Predictions of a model fitted to DFT for possibly hypothetical materials

| crystal | method | remark | dielectric constant κ (static) |
|---|---|---|---|
| amorphous Ni89Li11 oxide | ML-r2SCAN meta-GGA | a learned potential made the glass | 12.2 |
| amorphous Al oxynitride with 49% N | ML-r2SCAN meta-GGA | a learned potential made the glass | 9.4 |